Estimates for ideal, clean interfaces

| formula | theory | remark | ideal work of separation (W$_{sep}$) [J/m²] |
|---|---|---|---|
| 6H SiC (0001)B grown on RbHoO$_2$ (0001) | ML-predicted r2SCAN+rVV10 | - | 0.8 |
| Ti$_3$InN (111) grown on KI (100) | ML-predicted r2SCAN+rVV10 | this method failed a lab check: work of separation | 0.47 |